Predictions of a model fitted to DFT for possibly hypothetical materials.

When the CaSi2/GaAs(001) interface is calculated with ML-r2SCAN with HSE06 band edges (remark: this method failed a lab check), the electron barrier is 0.38 eV.
When TiCr2 on β-Ga2O3(100) is calculated with ML-r2SCAN with HSE06 band edges (remark: this method failed a lab check), the electron barrier is 0.21 eV.
When the Ti2N/H-terminated diamond(110) interface is calculated with ML-r2SCAN with HSE06 band edges (remark: this method failed a lab check), the electron barrier is 4.84 eV.
When the Be5Au/Cd2SeTe(001) interface is calculated with ML-r2SCAN with HSE06 band edges (remark: this method failed a lab check), the electron barrier is -0.14 eV.
When the VIr/Ge(001) interface is calculated with ML-r2SCAN with HSE06 band edges (remark: this method failed a lab check), the electron barrier is 0.57 eV.
We ran ML-r2SCAN with HSE06 band edges on the V3Si/O-terminated diamond(110) interface (remark: this method failed a lab check) and found that its electron barrier is 3.28 eV.
When PdCu3 on O-terminated diamond(110) is calculated with ML-r2SCAN with HSE06 band edges (remark: this method failed a lab check), the electron barrier is 3.36 eV.
We ran ML-r2SCAN with HSE06 band edges on the MoRh3/InGaAs2(110) interface (remark: this method failed a lab check) and found that its electron barrier is -0.08 eV.